- Cs2LiIrI6 in P-3m1: ML-r2SCAN+rVV10 m_e* 0.89 m_e
- C6H12F6O8S4Ca in C2/c: ML-r2SCAN+rVV10 m_e* 9.3 m_e
- ScGa4Te7 in Pmn21: ML-r2SCAN+rVV10 m_e* 1.48 m_e
- H24C19N14O7 in I4/mcm: ML-r2SCAN+rVV10 m_e* 7.7 m_e
- Si10H12F6O6 in P21/c: ML-r2SCAN+rVV10 m_e* 2.08 m_e
- KBa2Li3Cl12 in P-31m: ML-r2SCAN+rVV10 m_e* 6.9 m_e
- Ra2MgBr6 in C2/m: ML-r2SCAN+rVV10 m_e* 0.35 m_e
- Ba4OF6 in P42/nmc: ML-r2SCAN meta-GGA m_e* 0.60 m_e
- HoCS in Pnma: ML-r2SCAN meta-GGA m_e* 0.70 m_e
- K2MgSnTe4 in I-42m: ML-r2SCAN, without spin-orbit coupling, over all directions m_e* 0.36 m_e
- SrRuGeO5 in C2/c: ML-r2SCAN meta-GGA m_e* 1.42 m_e
- C4H10N2S in P21/c: ML-r2SCAN+rVV10 m_e* 3.4 m_e
- La2AlO4 in P-1: ML-r2SCAN meta-GGA m_e* 1.74 m_e
- C2H18MnN2O12S2 in P-1: ML-r2SCAN+U+rVV10 m_e* 0.64 m_e
- Na2Ba3O4 in R-3m: ML-r2SCAN+rVV10 m_e* 0.78 m_e
- NdRhO3 in Pnma: ML-r2SCAN meta-GGA m_e* 2.21 m_e
- Sb2B3N3Te2Br2 in P321: ML-r2SCAN+rVV10 m_e* 0.34 m_e
- Ca3Si2P4 in P21/c: ML-r2SCAN meta-GGA m_e* 0.57 m_e
- Na2HfBr6 in R-3: ML-r2SCAN+rVV10 m_e* 3.3 m_e
- As6H14O2S2 in P-1: ML-r2SCAN+rVV10 m_e* 0.99 m_e
- LuCuSnSeS2 in Cmcm: ML-r2SCAN meta-GGA m_e* 0.59 m_e
- FrCo(SO4)2 in P-1: ML-r2SCAN+U m_e* 14.7 m_e
- Na2MnSn2S6 in C2/m: ML-r2SCAN meta-GGA m_e* 0.78 m_e
- RbK5Br6 in C2/m: ML-r2SCAN+rVV10 m_e* 0.37 m_e